Estimated by a model fitted to DFT

formula	space group	system	theory	remark	result
wurtzite AlN	P63mc	Be_Al-Sn_Al pair	ML-HSE06	-	stabilization energy of the pair in Be_Al(-1) + Sn_Al(-1) → Be_Al–Sn_Al(-2) -0.17 eV
SiGe	-	Co_i(0), ordered zinc-blende	estimated HSE06	-	rate-limiting migration barrier 0.41 eV
monoclinic ZrO2	P21/c	In in place of one Zr atom beside Cl on the O site	ML-HSE06	shallow levels aren't counted	position of the -1/-2 level above the VBM 4.99 eV
α-quartz SiO2	-	complex of Ga substituting for Si and Te occupying one O site at nearest-neighbour separation	ML-HSE06	-	binding energy of the complex formed via Ga_Si(-1) + Te_O(+1) → Ga_Si–Te_O(0) 2.31 eV